Learned estimates of DFT results for real and hypothetical materials (not calculations).

Q: What does ML-r2SCAN+rVV10 give for the (2-1-13) surface of Ti2Te3 [R-3]?
A: The surface energy is 0.69 J/m².

Task: estimate the ML-r2SCAN result for the (10-1) surface plane of yttrium tantalum carbide Y2TaC2 [C2/c].
Answer: surface energy 1.56 J/m²